crystal; space group; functional; formation enthalpy [eV per atom]
SrZr₂AgTe₆; I4/mmm; ML-r2SCAN+rVV10; -0.96
YRhSn₃; I4mm; ML-r2SCAN; -0.48